Surrogate-model predictions

antiferrodistortive TiSrO₃, (Y_Ti + Mg_Ti) complex by surrogate HSE => pairing energy (positive if bound) for neutral defects 0.32 eV